Machine-learning estimates, not calculations

According to estimated r²SCAN+rVV10, cubic ScAl<sub>3</sub>(111)/CsCl-type LiTl(110) has a work of separation of 1.53 J/m2.
At the estimated r²SCAN+rVV10 level, P6/mmm TaB2(10-11) on P63/mmc Zn(0001) shows a work of separation of 1.77 J/m2.
At the estimated r²SCAN+rVV10 level, β-ThCl<sub>4</sub>(001)/tetragonal Ba<sub>2</sub>SnO<sub>4</sub>(001) shows a work of separation of 0.76 J/m2.
At the estimated r²SCAN+rVV10 level, rhombohedral SnSb<sub>2</sub>Te<sub>4</sub>(0001)/rhombohedral KLaS<sub>2</sub>(0001) shows a work of separation of 0.29 J/m2.
At the estimated r²SCAN+rVV10 level, I4/mmm TiH2(101) on I-4 Zr3Te(100) shows a work of separation of 2 J/m2.
According to estimated r²SCAN+rVV10, hcp Lu(10-11)/hexagonal LaZn<sub>5</sub>(10-10) has a work of separation of 2.79 J/m2.
According to estimated r²SCAN+rVV10, the V-terminated V<sub>3</sub>Si(001)/Pb(111) interface (remark: this method has passed no lab check, and failed one on pairs that react) has a work of separation of 2.14 J/m2.
At the estimated r²SCAN+rVV10 level, β-W(111)/cubic Ir(111) shows a work of separation of 6.38 J/m2.